None of the values below was calculated or measured; each is a machine-learned estimate of what the named method would yield. Some random noise has been added.

With the ML-predicted HSE functional, the binding energy (positive if they attract) (between neutral defects) for a pair made of an O vacancy defect and vanadium substituting for Al in alpha-Al₂O₃ (R3̄c, rhombohedral) works out to 1.60 eV.
The value we adopt for the ML-predicted r²SCAN work of separation after relaxation of Ca(001) on aluminium diboride-type ScB$_2$(10$\bar{1}$1) with 12.7 atoms/nm² of manganese between them (remark: not checked against measurements) is 2.6 J m-2.
The ML-predicted r2SCAN+rVV10 result for the relaxed work of separation of TiAl(101) in contact with Hf-terminated orthorhombic perovskite-type SrHfO$_3$(010) across an interface containing 0.18 ML of boron (remark: this method failed a lab check: a work of adhesion's change between two substrates) is 1.5 J m-2.
As for substitutional Re neighboring Pd at an interstitial site in diamond cubic Si, the binding energy of the complex (> 0 is attractive) for neutral pair from neutral constituents with ML-predicted HSE comes out at about 1.9 eV.
In the ML-predicted HSE description of the (Co(i)–Nb(i)) defect complex in cubic BAs, the complex binding energy for neutral defects (energy cost of separating the pair) is 0.95 eV.
Checked the ML-predicted r²SCAN bulk-to-interface segregation energy for one lithium atom in an interstitial position at an interface site in the La$_2$O$_3$/Ge(001) stack (remark: an idealized interface; a learned potential made the glass) and got about -1.8 eV.
ML-predicted HSE predicts the incremental binding energy (separate cluster and interstitial minus the combined complex, all neutral) for the defect in diamond cubic silicon (Fd-3m) made by adding one boron atom in an interstitial position to the vacancy-dopant cluster BeV to be 6.0 eV.
Note on the complex formed by a Sn atom occupying a W lattice site and a Mg atom occupying a W lattice site in tungstenite (tungsten disulfide) (P6_3/mmc, No. 194): complex binding energy (neutral pair from neutral constituents, isolated defects minus complex) with ML-predicted HSE is 1.3 eV.
In ML-predicted r²SCAN, the solute segregation energy (energy with the dopant at its preferred interface site less that with it in the semiconductor) associated with interstitial hafnium at the junction of Hf$_5$Ge$_3$ and Ge(111) (remark: an idealized interface) is -3.3 eV.
For the interface segregation energy (lowest-energy interface site minus semiconductor bulk site) for the aluminum interstitial at the interface between Ir$_2$Si (Co2Si type) and Si(111) (remark: an idealized interface), the ML-predicted r²SCAN value is -4.0 eV.
In this work, the relaxed separation work for TiO$_2$(101) (rutile type) coated with CoAl(110), with 9.0e14 atoms/cm² of boron at the boundary (remark: this method failed a lab check: a work of adhesion's change between two substrates) at the ML-predicted r2SCAN+rVV10 level is 1.86 J m-2.
The value we adopt for the ML-predicted HSE binding energy (positive if they attract) (between neutral defects) of the complex formed by a F interstitial defect and a Ru interstitial defect in cubic diamond (C) is 4.67 eV.
In the case of the Ta(Ge)–Te(Ge) complex in Ge, the binding energy (positive if they attract) (between neutral defects) from ML-predicted HSE is 1.20 eV.
At the ML-predicted HSE level, the Eb (positive means attraction) for neutral defects for F at an interstitial site adjacent to Na at an interstitial site in diamond cubic silicon is about 0.74 eV.
ML-predicted HSE | a single vanadium interstitial attached to a vacancy decorated with three Sb on adjacent substitutional sites in diamond cubic Si (remark: all defects neutral) | interstitial trapping energy | 2.28 eV
